All values below are estimates from a machine-learned model of what the named method would give, not calculations or measurements. Some random noise has been added.

Using surrogate HSE06, we find that the pair binding energy for SiGe, ordered as zinc blende (the real alloy is random) with a single Cu atom replacing Si sitting right next to La at a site normally held by Ge (remark: all defects neutral) is 1.9 eV.
Using surrogate HSE06, we find that the pair binding energy for one Nb atom in an interstitial position adjacent to a single vanadium atom replacing Si in Si (Fd-3m) (remark: all defects neutral) is 1.9 eV.
Using surrogate HSE06, we find that the defect-defect binding energy for substitutional Hf in the first coordination shell of one Br atom in place of a host Si atom in Si (remark: all defects neutral) is 1.8 eV.
Surrogate HSE06 predicts the pair binding energy for a complex of the Mg-on-Si substitution and Br substituting for Si at nearest-neighbour separation in SiGe, ordered as zinc blende (the real alloy is random) (remark: all defects neutral) to be 1.59 eV.
